| Compound | Space group | System | Functional | Remark | Result |
|---|---|---|---|---|---|
| AsGa2Te3 | C2/m, #12 | - | ML-r2SCANh | - | ρ 5.36 g/cm^3 |
| Mg3Re5 | Fmmm, #69 | - | ML-DFT (r2SCAN) | - | total DOS at the Fermi energy 0.520 per eV per atom |
| Ge4Pd3RuSr2 | P-4m2, #115 | - | ML-DFT (r2SCAN) | - | spin polarization of the current 6 % |
| Cl2FGe3La3O9 | Cm, #8 | - | ML-r2SCAN shifted to the HSE06 gap | - | lowest photon energy with direct absorption coefficient α_dir ≥ 10 μm⁻¹ 6.50 eV |
| In5S21Y9 | R3, #146 | - | ML-r2SCAN shifted to the HSE06 gap | - | Abbe number Vd 11.4 |
| Hf4InSnB2 | P4/mmm | - | ML-DFT (r2SCAN) | - | ρ0λ along the best axis 14.7 ×10⁻¹⁶ Ω m² |
| At2CaCl2Cs2 | I4/mmm, #139 | - | ML-r2SCAN+rVV10 | - | atomization energy per atom 3.44 eV per atom |
| Ni4Si | Pm, #6 | - | ML-DFT (r2SCAN) | - | spin polarization of the current 37 % |
| AgAlS4Sn | I-4, #82 | Mg_Al | ML-DD-RSH-CAM | further charges may be stable | E_CBM - E(0/-) 2.42 eV |
| Ga2In2Ti | I4/mmm, #139 | - | ML-DFT (r2SCAN) | - | solar energy absorption of an opaque layer 37.5 % |
| NaO3RbZr | Cmcm, #63 | - | ML-DFT (r2SCAN) | - | atomization energy per atom 5.39 eV per atom |
| C6H14FNO | P21, #4 | - | ML-r2SCAN+rVV10 | - | hole density-of-states effective mass 13.5 mₑ |
| AgO2Rh | R-3m, #166 | - | ML-DFT (r2SCAN) | - | polaron effective mass m*p (electron) 0.54 mₑ |
| Sn2SbTe | R-3m | - | ML-DFT (r2SCAN) | - | daylight transmission at 10 nm thickness 12.6 % |
| Cu2Ir7La3 | R-3m, #166 | - | ML-DFT (r2SCAN) | - | atomization energy per atom 6.38 eV per atom |
| NbVZnZr2 | I4mm, #107 | - | ML-DFT (r2SCAN) | - | daylight transmission at 10 nm thickness 19.3 % |
| tungsten sulfoselenide | P-6m2, #187 | - | ML-r2SCAN and r2SCAN+rVV10 | - | electronic contribution to the polarizability 12.7 Å³ per formula unit |
| beta-tin tetraborate | - | Sb_Sn, under the most favorable growth conditions for the defect | ML-r2SCAN with HSE06 band edges | further charges may be stable | defect formation energy ΔHD,q (q = +1, EF = EV) -0.92 eV |
| Ir4LaZr | C2/m, #12 | - | ML-DFT (r2SCAN) | - | lightness (L*) 81.2 |
| CaIn6Mg2Sr3Zn8 | R-3m, #166 | - | ML-DFT (r2SCAN) | - | θD 246 K |
| As2HgV2 | I4/mmm, #139 | - | ML-DFT (r2SCAN) | - | interband ε2 at 1 eV 20.5 |
| AcSe | Fm-3m, #225 | - | ML-r2SCAN+rVV10 | - | average interband contribution to Im(ε) in the 800–2500 nm range 3.0 |
| Br6CsHfNa | P-31c, #163 | - | ML-r2SCAN + spin-orbit coupling | - | spin-splitting parameter α of the conduction band 0.0000 eV Å |
| CuF12Na6 | R-3, #148 | - | ML-DFT (r2SCAN) | - | B/G 2.53 |